## amorphous Ga87Zr13 oxide
ML-r2SCAN results
remark: a learned potential made the glass
total dielectric constant (electronic + ionic): 12.6

## ThO2 (space group P21/c, #14), (011)-oriented surface
ML-r2SCAN+rVV10 results
ionisation energy: 5.93 eV

## Rh3Cu5 (space group Cmmm, #65), (130)-oriented surface
ML-RPBE results
DFT (RPBE) adsorption energy for H*: -0.41 eV

## GaP/In0.625Al0.375As0.875P0.125, coherently strained to (001)-oriented InP
ML-HSE06+SOC results
remark: this method failed a lab check
CBO (In0.625Al0.375As0.875P0.125 − GaP): 0.08 eV

## K2Sc2SnO6 (space group C2/m, #12)
ML-DD-RSH-CAM results
predicted band-gap energy: 7.16 eV

## Hf2TiIr3Rh2 (space group R3m, #160)
ML-r2SCAN results
bulk modulus K: 242 GPa

## RbC4O4N3F2 (space group P21/c)
ML-HSE06 results
predicted band-gap energy: 4.31 eV

## MgIn2N2 (space group R-3m, #166)
ML-r2SCAN results
κL (avg., isotopically pure, 300 K, r2SCAN-BTE): 10.4 W/(m·K)

## InAs1−xSbx (x = 0.125)/InP1−xSbx (x = 0.25), coherently strained to (001)-oriented InAs
ML-HSE06+SOC results
remark: this method failed a lab check
VBO (InAs0.875Sb0.125 − InP0.75Sb0.25): 0.11 eV

## NbN(100)/MoS2 monolayer junction
ML-r2SCAN+rVV10 results
work of separation without relaxation: 1.23 J/m^2

## LiBrO3 (space group P213, #198)
ML-r2SCAN results
me*: 4.9 m0

## glassy Ag8S36Se56
ML-r2SCAN+rVV10 results
remark: a learned potential made the glass
elastic modulus: 15.5 GPa

## Sr3Ga2As4 (space group C2/c, #15), Ga on the As site
ML-DD-RSH-CAM results
remark: further charges may be stable
(0/−) charge transition level above the VBM: 0.54 eV

## Sr3Au2 (space group P4/mbm, #127)
ML-r2SCAN results
intrinsic resistivity at 300 K: 46.1 uOhm cm

## CaLaNi4Zn2 (space group P4/mmm, #123)
ML-r2SCAN results
predicted band-gap energy: 0.00 eV

## Gd on an In2AsP(110) substrate
ML-r2SCAN results
interfacial energy σ: -3.68 J/m^2